Provenance: each value below was estimated by a machine-learned model emulating the named method, and none was calculated or measured. Some random noise has been added.

With the ML-estimated DFT-HSE06 functional, the binding energy of the complex (positive = bound) for neutral pair from neutral constituents for the Li_i–P_O complex in beta-gallium oxide works out to 1.55 eV.
Result for a vacancy of O next to Na on Ga's site in β-Ga2O3 (C2/m), ML-estimated DFT-HSE06 level, pairing energy (energy released on pairing) for neutral defects: about 5.1 eV.
Within ML-estimated DFT-HSE06, the E_b for neutral pair from neutral constituents (energy cost of separating the pair) for W on Si's site next to interstitial Nb in ZrSiO4 (I41/amd) comes to about 4.3 eV.
Applied to the complex formed by a substitutional C impurity at the Al site and S at an interstitial site ($\mathrm{C_{Al}}$–$\mathrm{S_{i}}$) in Al1 N1, ML-estimated DFT-HSE06 gives the pairing energy (neutral defects, > 0 is attractive) as 5.5 eV.
For a system consisting of a Cl interstitial next to H substituting for S in 2H-WS2 (P63/mmc, no. 194), the ML-estimated DFT-HSE06 binding energy of the complex for neutral pair from neutral constituents (energy cost of separating the pair) is 3.4 eV.
Property: pairing energy (> 0 is attractive) for neutral defects; system: substitutional N on the P site next to substitutional Zn on the In site in ZB indium phosphide; ML-estimated DFT-HSE06 value: -0.13 eV.
For the binding energy E_b (neutral pair from neutral constituents, energy cost of separating the pair) of La on W's site next to interstitial Cl in 2H-WS2 (P63/mmc), ML-estimated DFT-HSE06 yields 1.0 eV.
In ML-estimated DFT-HSE06, the binding energy E_b for neutral pair from neutral constituents (isolated defects minus complex) associated with the Cu_i-Fe_i complex in gallium antimonide-I is about 1.39 eV.
The ML-estimated DFT-HSE06 value of the Eb for neutral defects (> 0 is attractive) for a F–Ni defect pair (F_P–Ni_i) in ZB indium phosphide is 1.4 eV.
For Br on O's site next to Ca on La's site in hexagonal La2O3 (P-3m1), the binding energy (positive if they attract) (between neutral defects) at the ML-estimated DFT-HSE06 level of theory is 4.7 eV.
In this work, the binding energy of the complex for neutral defects (> 0 is attractive) for F_O-Se_O in hafnium oxide (Pca2₁) at the ML-estimated DFT-HSE06 level is -0.09 eV.
Method: ML-estimated DFT-HSE06; property: binding energy for neutral defects (energy released on pairing); structure: a Mn–Sc defect pair ($\mathrm{Mn_{i}}$–$\mathrm{Sc_{i}}$) in wurtzite AlN (No. 186); value: 0.94 eV.
Question: For the Fe_Zn-H_i associate in cubic zinc(II) sulfide, what is the pairing energy (> 0 is attractive) for neutral defects in ML-estimated DFT-HSE06? Answer: 2.2 eV.
